Machine-learning estimates, not calculations

{"compound": "diamond-cubic silicon", "space_group": "No. 227", "system": "Auᵢ diffusion, charge state 0", "method": "estimated r²SCAN", "migration barrier [eV]": 0.31}
{"compound": "hexagonal lanthanum oxide", "space_group": "No. 164", "system": "Biᵢ diffusion, charge state +1", "method": "ML-estimated r²SCAN", "migration barrier [eV]": 0.74}